A fitted model's guesses for known or invented materials.

formula  functional  barrier height Φ_Bn [eV]
Cu(001)/CaTiO3(001)  ML-r2SCAN+rVV10 with HSE06 band edges  0.22